Estimates from a network trained on simulations for materials that may not exist (not first-principles results):

[ML-r2SCAN+rVV10 with HSE06 band edges] I41md NbP(101)/I-42d ZnSiAs2(110) stack, lattice match 2 (remark: this method failed a lab check): n-type Schottky barrier = 1.0 eV
[ML-r2SCAN with HSE06 band edges] interface between Y2C and ZnO(0001) (remark: this method failed a lab check): n-type Schottky barrier = 0.0 eV
[ML-r²SCAN] ZrSc5NbAl4Ga8 (space group No. 6): shear modulus G = 65 GPa
[ML-HSE] lithium tin bromide (LiSnBr3) (space group No. 36): ε_inf = 4.1
[ML-HSE06 with spin–orbit coupling] GaSb/InAlAs (56.25% In) heterojunction on a (001) AlAs0.5Sb0.5 substrate (remark: this method failed a lab check): valence band offset (GaSb relative to In0.5625Al0.4375As) = 1.1 eV
[ML-r²SCAN] Ca6Mg2Zr3Ti4Ge20Pt15 (space group No. 115): bulk modulus B0 = 123 GPa
[ML-HSE06 with spin–orbit coupling] SiGe (87.5% Ge)/ZnSeTe (62.5% Te) heterojunction on a (110) In0.3125Ga0.6875As substrate (remark: this method failed a lab check): valence band offset (Si0.125Ge0.875 relative to ZnSe0.375Te0.625) = 0.8 eV
[ML-r²SCAN] Ti3Sb/amorphous ZrO2 interface, with 2 O/nm² at the interface (remark: a learned potential made the glass; this method failed a lab check): EWF = 3.7 eV
[ML-r²SCAN] La24ZnRh8Au7O8 (space group P-62m): formation energy per atom = -1.5 eV atom⁻¹
[ML-r2SCAN+rVV10 with HSE06 band edges] monolayer MoSe2 on W(100) (remark: this method failed a lab check): n-type Schottky barrier = 0.8 eV
[ML-HSE06 with spin–orbit coupling] AlGaN (31.25% Al)/In0.125Al0.375Ga0.5N heterojunction on a (0001) GaN substrate (remark: this method failed a lab check): valence band offset (Al0.3125Ga0.6875N relative to In0.125Al0.375Ga0.5N) = -0.1 eV
[ML-r²SCAN] a-Ta2O5-Al2O3-Y2O3-Li2O (23 mol% Al2O3, 14 mol% Y2O3 and 13 mol% Li2O, balance Ta2O5) (remark: a learned potential made the glass): static dielectric constant = 15